Surrogate-model predictions

Crystal	Theory	Remark	Work of separation [J/m²]
CuAu(101)–caesium chloride-type RuSi(110) interface	ML-r2SCAN+rVV10	this method has passed no lab check, and failed one on pairs that react	2.54
Pnnm FeP2(101)/Pm-3m LaAlO3(110) interface	ML-r2SCAN+rVV10	-	1.39